Estimates for ideal, clean interfaces

hexagonal TaB2 (0001) on tetragonal W2B (101) / estimated r2SCAN+rVV10 / ideal work of separation: 5.99 J m-2
Pd (001)/Nb-terminated aluminium diboride-structured NbB2 (0001) interface / estimated r2SCAN+rVV10 (remark: this method has passed no lab check, and failed one on pairs that react) / ideal work of separation: 5.79 J m-2